Estimated by a model fitted to DFT

With ML-estimated r²SCAN+rVV10, we obtain for monoclinic Al₂O₃(100) covered by CsAu(100) a work of separation of 0.35 J/m².